# Surrogate-model predictions for possibly hypothetical materials (not first-principles results)

A Ru atom occupying a Si lattice site in Pd1 Si2 Sr3 [P2₁/c] (optimal growth conditions for forming the defect) was studied in ML-r²SCAN with HSE06 band edges (remark: further charges may be stable), where its formation energy ΔE_f with the Fermi level at the center of the bandgap equals 1.85 eV.
A Tb atom occupying an In lattice site in In1 O4 Os1 [P2₁/c] was studied in an ML model of the study of a defect (r²SCAN, against HSE06's band edges) (remark: further charges may be stable), where its defect formation energy for a midgap Fermi level, minimized over the allowed atomic chemical potentials equals 0.56 eV.
Sc on the Cd site in Cd1 Sc2 Te4 [Fd3̄m] (optimal growth conditions for forming the defect) was studied in ML-r²SCAN with HSE06 band edges (remark: further charges may be stable), where its formation energy ΔE_f with the Fermi level at the center of the bandgap equals 0.36 eV.
A Ti atom occupying a Mg lattice site in Hg1 Mg2 Te3 [Cc] (optimal growth conditions for forming the defect) was studied in ML-r²SCAN+rVV10 with HSE06 band edges (remark: further charges may be stable), where its formation energy ΔE_f with the Fermi level at the center of the bandgap equals 1.10 eV.
A H interstitial in copper aluminum sulfide (CuAlS₂) [P4̄m2] (optimal growth conditions for forming the defect) was studied in ML-r²SCAN with HSE06 band edges (remark: further charges may be stable), where its formation energy ΔE_f with the Fermi level at the center of the bandgap equals 1.83 eV.
An Au atom occupying an Ag lattice site in Ag1 Ba1 O9 P3 [P2₁2₁2₁] (optimal growth conditions for forming the defect) was studied in ML-r²SCAN with HSE06 band edges (remark: further charges may be stable), where its formation energy ΔE_f with the Fermi level at the center of the bandgap equals 0.80 eV.
Within ML-r²SCAN with HSE06 band edges, a Zr atom occupying a Nb lattice site in Dy1 Nb1 O6 Sr2 [P2₁/c] (optimal growth conditions for forming the defect) (remark: further charges may be stable) is found to have a formation energy ΔE_f with the Fermi level at the center of the bandgap of -0.47 eV.
Within an ML model of the study of a defect (r²SCAN, against HSE06's band edges), a N atom occupying an O lattice site in olivine-type beryllium aluminum oxide (remark: further charges may be stable) is found to have a defect formation energy for a midgap Fermi level, minimized over the allowed atomic chemical potentials of 1.29 eV.
Within ML-r²SCAN+rVV10 with HSE06 band edges, a H interstitial in ordered Mg₀.₅Zn₀.₅Se [P3m1] (optimal growth conditions for forming the defect) (remark: further charges may be stable) is found to have a formation energy ΔE_f with the Fermi level at the center of the bandgap of 1.84 eV.
An As atom occupying a Te lattice site in Rb1 Tb1 Te3 Zn1 [Cmcm] (optimal growth conditions for forming the defect) was studied in ML-r²SCAN with HSE06 band edges (remark: further charges may be stable), where its formation energy ΔE_f with the Fermi level at the center of the bandgap equals 0.34 eV.
A Li interstitial in Br1 Ho1 Se1 [Pmmn] was studied in an ML model of the study of a defect (r²SCAN+rVV10, against HSE06's band edges) (remark: further charges may be stable), where its defect formation energy for a midgap Fermi level, minimized over the allowed atomic chemical potentials equals -0.75 eV.
A H interstitial in Bi2 O11 Si4 [P1̄] was studied in an ML model of the study of a defect (r²SCAN+rVV10, against HSE06's band edges) (remark: further charges may be stable), where its defect formation energy for a midgap Fermi level, minimized over the allowed atomic chemical potentials equals 0.84 eV.
Within an ML model of the study of a defect (r²SCAN, against HSE06's band edges), a Mg atom occupying an Y lattice site in Ba3 O6 Y2 [I4/mmm] (remark: further charges may be stable) is found to have a defect formation energy for a midgap Fermi level, minimized over the allowed atomic chemical potentials of -0.17 eV.
Within ML-r²SCAN with HSE06 band edges, Li on Cd's site in CdS [Fm-3m] (in the growth that favours it most) (remark: further charges may be stable) is found to have a formation energy ΔE_f with the Fermi level at the center of the bandgap of 0.43 eV.
Within an ML model of the study of a defect (r²SCAN+rVV10, against HSE06's band edges), an As atom occupying a F lattice site in F4 O2 S6 [Cmcm] (remark: further charges may be stable) is found to have a defect formation energy for a midgap Fermi level, minimized over the allowed atomic chemical potentials of 2.82 eV.
Within ML-r²SCAN with HSE06 band edges, Co on Cd's site in CdSiAs2 [I-42d] (in the growth that favours it most) (remark: further charges may be stable) is found to have a formation energy ΔE_f with the Fermi level at the center of the bandgap of 1.28 eV.
Within an ML model of the study of a defect (r²SCAN, against HSE06's band edges), an O interstitial in ordered Hg₀.₇₅Cd₀.₂₅Se [Pmn2₁] (remark: further charges may be stable) is found to have a defect formation energy for a midgap Fermi level, minimized over the allowed atomic chemical potentials of 1.41 eV.
Within ML-r²SCAN with HSE06 band edges, Ge on the Sn site in Ge2 O6 Sn1 [C2/c] (optimal growth conditions for forming the defect) (remark: further charges may be stable) is found to have a formation energy ΔE_f with the Fermi level at the center of the bandgap of 0.50 eV.
Within ML-r²SCAN with HSE06 band edges, C on O's site in CuNb3O8 [P21/c] (in the growth that favours it most) (remark: further charges may be stable) is found to have a formation energy ΔE_f with the Fermi level at the center of the bandgap of 6.16 eV.
The Sc vacancy in Mg1 O4 Sc2 [P2₁/c] (optimal growth conditions for forming the defect) was studied in ML-r²SCAN with HSE06 band edges (remark: further charges may be stable), where its formation energy ΔE_f with the Fermi level at the center of the bandgap equals 0.68 eV.
An As atom occupying a S lattice site in Ag1 Au1 S1 [Pca2₁] (optimal growth conditions for forming the defect) was studied in ML-r²SCAN+rVV10 with HSE06 band edges (remark: further charges may be stable), where its formation energy ΔE_f with the Fermi level at the center of the bandgap equals 0.89 eV.
Within ML-r²SCAN+rVV10 with HSE06 band edges, interstitial H in Te [R-3] (in the growth that favours it most) (remark: further charges may be stable) is found to have a formation energy ΔE_f with the Fermi level at the center of the bandgap of 1.54 eV.
A N atom occupying a Se lattice site in Ag2 Be1 Se4 Sn1 [I4̄2m] (optimal growth conditions for forming the defect) was studied in ML-r²SCAN+rVV10 with HSE06 band edges (remark: further charges may be stable), where its formation energy ΔE_f with the Fermi level at the center of the bandgap equals 2.88 eV.
The O vacancy in Li1 O10 V4 [P6₃22] (optimal growth conditions for forming the defect) was studied in ML-r²SCAN with HSE06 band edges (remark: further charges may be stable), where its formation energy ΔE_f with the Fermi level at the center of the bandgap equals 0.35 eV.
Within ML-r²SCAN with HSE06 band edges, Mg vacancy in HgMgS2 [P-4m2] (in the growth that favours it most) (remark: further charges may be stable) is found to have a formation energy ΔE_f with the Fermi level at the center of the bandgap of 1.95 eV.
Within ML-r²SCAN+rVV10 with HSE06 band edges, the Sb vacancy in ordered In₀.₇₅Ga₀.₂₅Sb [I4̄2m] (optimal growth conditions for forming the defect) (remark: further charges may be stable) is found to have a formation energy ΔE_f with the Fermi level at the center of the bandgap of 2.15 eV.
Interstitial H in MgI2 [R-3m] was studied in an ML model of the study of a defect (r²SCAN+rVV10, against HSE06's band edges) (remark: further charges may be stable), where its defect formation energy for a midgap Fermi level, minimized over the allowed atomic chemical potentials equals 2.38 eV.
Within ML-r²SCAN with HSE06 band edges, the Ir vacancy in Ge1 Ir3 Sb3 Ta2 [C2/c] (optimal growth conditions for forming the defect) (remark: further charges may be stable) is found to have a formation energy ΔE_f with the Fermi level at the center of the bandgap of 1.65 eV.
A Sb atom occupying a Hf lattice site in Hf1 Se3 Tl2 [P2₁/m] (optimal growth conditions for forming the defect) was studied in ML-r²SCAN+rVV10 with HSE06 band edges (remark: further charges may be stable), where its formation energy ΔE_f with the Fermi level at the center of the bandgap equals 0.17 eV.
A N atom occupying an O lattice site in B5 Cu3 O9 [P2₁2₁2₁] (optimal growth conditions for forming the defect) was studied in ML-r²SCAN+rVV10 with HSE06 band edges (remark: further charges may be stable), where its formation energy ΔE_f with the Fermi level at the center of the bandgap equals 1.79 eV.
Within an ML model of the study of a defect (r²SCAN+rVV10, against HSE06's band edges), a H interstitial in Cd2 Hg2 Mg1 Se5 [I4̄m2] (remark: further charges may be stable) is found to have a defect formation energy for a midgap Fermi level, minimized over the allowed atomic chemical potentials of 0.99 eV.
A Ba atom occupying a Zn lattice site in Cu2 S1 Si1 Te3 Zn1 [P1] (optimal growth conditions for forming the defect) was studied in ML-r²SCAN+rVV10 with HSE06 band edges (remark: further charges may be stable), where its formation energy ΔE_f with the Fermi level at the center of the bandgap equals 2.25 eV.